Estimates, from a fitted model

Columns: ML-estimated Debye θ [kelvin]; ML-estimated heat conductivity [W m⁻¹ K⁻¹]; ML-estimated shear modulus μ [gigapascals]; ML-estimated formation enthalpy [eV/atom]
LaFe2: 223 8.1 25.3 0.00
B0.71Fe0.29: 835 27.5 138 -0.21
GdTbDySmErNi5: 217 14.8 28.9 -0.38
SrMgSn3: 200 8.6 17.4 -0.43
KTb9(Cd2Se9)2: 194 1.58 19.6 -1.73
InRh3Se3: 250 5.6 38.5 -0.42
TmBr5: 115 0.69 5.4 -1.45
CaMn2B10: 958 15.0 176 -0.36
YbYGe2Rh (space group C2/m): 266 7.5 46.2 -0.96
MnTaV: 355 18.7 79 -0.15
TmNiAl: 291 17.9 41.6 -0.61
BPdTe5: 158 7.8 13.8 -0.13
Zn2FeReO6: 421 3.38 55 -1.69
BrIrGe: 270 4.53 55 -0.57
Pb1.56Bi0.44Pd (space group I4/mcm): 156 16.0 21.1 -0.27
Ca2ZnSb2: 255 1.44 24.6 -0.86